Output of a DFT surrogate for possibly hypothetical materials:

According to ML-r²SCAN+rVV10, Ta2PtS5 (Cmcm) has a formation energy per atom of -0.99 eV/atom.
According to ML-r²SCAN+rVV10, bilayer MgMn2Se6 (remark: this method failed a lab check) has a work of separation of 0.379 J/m².
According to ML-r2SCAN meta-GGA, the neutral V_Si defect in YSi (Cmcm) (Si-rich) has an energy of formation of 2.60 eV.
According to ML-r2SCAN meta-GGA, RbLi2Fe3CuO6 (P21/m) (remark: without LO-TO splitting) has an ω_max(Γ) of 655 1/cm.
At the ML-r2SCAN meta-GGA level, Li5Sr3Cu2 (P4/mbm) shows a predicted VBM–CBM gap of 0.00 eV.
According to ML-r²SCAN+rVV10, Ba4US6 (R-3c) has a m_e* of 7.4 m0.
At the ML-r²SCAN+rVV10 level, amorphous Se-Te-Ti (38 at.% Te and 24 at.% Ti, balance Se) (remark: a learned potential made the glass) shows a density (d) of 4.93 g/cm³.
According to ML-r2SCAN meta-GGA, MgSnO3 (Cc) has an ε_elec from r2SCAN of 3.60.
According to ML-r2SCAN meta-GGA, Au2RhGa4 (Imma) has a bulk elastic modulus of 116 GPa.
At the ML-r²SCAN and r²SCAN+rVV10 level, HfTe5 (Cm) shows a static relative permittivity of 78.
According to ML-r2SCAN meta-GGA, a dilute Ra solute in Rh (I-43m) has a solution energy E_sol (elemental solute reference) of 4.54 eV.
At the ML model of a dielectric-dependent hybrid + SOC level, β-Al0.25In0.25Ga1.5O3/β-Al1.5Ga0.5O3 on β-Al0.25Ga1.75O3(−201) (remark: this method failed a lab check) shows a conduction band step from β-Al0.25In0.25Ga1.5O3 to β-Al1.5Ga0.5O3 of 1.13 eV.
At the ML-r2SCAN meta-GGA level, GaSbO4 (I41md) (temperature: 300) shows a lattice contribution to the thermal conductivity at 300 K (directional average, single isotope per element, r2SCAN + BTE) of 24.8 W/(m·K).
According to ML-r²SCAN+U and HSE06, Mg2VCuO6 (P1) has an optical permittivity ε_opt of 5.89.
At the ML-RPBE level, a (0001)-oriented surface of ThTa2In2C2 (P63/mmc) shows a ΔE_N (RPBE) of 0.34 eV.
According to ML-HSE06 hybrid DFT, P2S3 (I213) has a predicted VBM–CBM gap of 3.40 eV.